Machine-learning estimates, not calculations

Pm-3m ThRh3(100) on R-3m CuAlO2(01-12) by ML-r2SCAN+rVV10 (remark: this method failed a lab check: work of separation) -> W_sep 1.6 J/m²
film of HfSi2 (001) on t-HfO2 (001) by ML-r2SCAN+rVV10 (remark: this method failed a lab check: work of separation) -> W_sep 1.48 J/m²
film of ZrSi2 (010) on Pt3Ge2 (101) by ML-r2SCAN+rVV10 -> W_sep 2.94 J/m²
film of Zr3AlN (001) on SrGa4 (101) by ML-r2SCAN+rVV10 -> W_sep 2.56 J/m²
Im-3m V(100) on Pm-3m MgAg(111) by ML-r2SCAN+rVV10 -> W_sep 2.68 J/m²
film of Mn2Au (110) on Cu (100) by ML-r2SCAN+rVV10 -> W_sep 2.66 J/m²
film of TbZn (100) on Co2B (211) by ML-r2SCAN+rVV10 -> W_sep 3.89 J/m²
I-42d CuGaSe2(101) on I-42d ZnSiAs2(101) by ML-r2SCAN+rVV10 -> W_sep 0.62 J/m²
film of FeNi3 (100) on ThN (100) by ML-r2SCAN+rVV10 -> W_sep 2.97 J/m²
film of YMg (100) on KLaO2 (0001) by ML-r2SCAN+rVV10 (remark: this method failed a lab check: work of separation) -> W_sep 0.26 J/m²
film of NiAl (110) on body-centered cubic W (100) by ML-r2SCAN+rVV10 -> W_sep 4.23 J/m²
I41md NbP(001) on Pm-3m KMgH3(110) by ML-r2SCAN+rVV10 (remark: this method failed a lab check: work of separation) -> W_sep 2.17 J/m²
film of YAg (110) on Rh (111) by ML-r2SCAN+rVV10 -> W_sep 3.92 J/m²
film of YCo5 (10-10) on LiCoO2 (0001) by ML-r2SCAN+rVV10 (remark: this method failed a lab check: work of separation) -> W_sep 1.55 J/m²
Fm-3m Cu(111) on Pm-3m ThRh3(100) by ML-r2SCAN+rVV10 -> W_sep 3.76 J/m²
film of CoAl (110) on LaCd (111) by ML-r2SCAN+rVV10 -> W_sep 2.35 J/m²